A fitted model's guesses for possibly hypothetical materials (not first-principles results):

tetragonal Nb2Al7O14 [I-4m2] was studied in ML-DFT-r2SCAN, where its estimated band gap equals 0.4 eV.

tetragonal GeCeAs2O8 [I-4] was studied in ML-r2SCAN+U, where its energy of formation equals -2.1 eV per atom.

Within ML-DFT-r2SCAN, monoclinic Hf5MnN5 [C2/m] is found to have a resistivity at 300 K of 57 μΩ cm.

tetragonal K2MgSiO4 [I-4] was studied in ML-r2SCAN+rVV10, where its hole mass equals 6 m_e.

InP(001) with a Nb3Pt overlayer was studied in ML-DFT-r2SCAN, where its interface energy equals 0.2 J/m².

Within ML-r2SCAN+rVV10, cubic SnSbRu2S2 [P-43m] is found to have a mean linear thermal expansion at 300 K of 8 ppm/K.

Within ML-DFT-r2SCAN, rhombohedral LiY2O2N [R3m] is found to have a static permittivity of 19.

Within ML-DFT-HSE06, monoclinic ordered Cs0.5K0.5Al3GeSb2 [Pm] is found to have an estimated band gap of 0.6 eV.

A (10-12)-oriented surface of trigonal Nb3Sb2MoS10 [P312] was studied in ML-RPBE, where its adsorption energy of N by RPBE equals 0.6 eV.

crystalline CdN on amorphous HfO2 was studied in ML-DFT-r2SCAN (remark: a learned potential made the glass; this method failed a lab check), where its effective work function equals 4.1 eV.

Within ML-r2SCAN with HSE06 band edges, Rh_Li in orthorhombic LiNb3O8 [Cmcm] (remark: further charges may be stable) is found to have a transition level above valence band (+1/0) of 3.6 eV.

Within ML-r2SCAN+rVV10, In2Ga7AlP10 [P1] is found to have a bulk modulus of 86 GPa.

A (0001)-oriented surface of rhombohedral SrSnAs2 [R-3m] was studied in ML-r2SCAN+rVV10, where its work function equals 4.5 eV.

Within ML-DFT-r2SCAN, tin dissolved at low concentration in face-centered cubic Au is found to have a heat of solution from its element of 0.1 eV.

Within an ML model of a dielectric-dependent hybrid with spin–orbit coupling, the junction between YScO3 and Sr0.5Pb0.5Sn0.75Ti0.25O3, (001) orientation, at the in-plane lattice constant of SrZr0.5Sn0.5O3 (remark: this method failed a lab check) is found to have an electron barrier from the first layer into the second of -1.9 eV.

Within ML-r2SCAN with HSE06 band edges, SiGe(001) with a WGe2 overlayer (remark: this method failed a lab check) is found to have an electron barrier of 0.7 eV.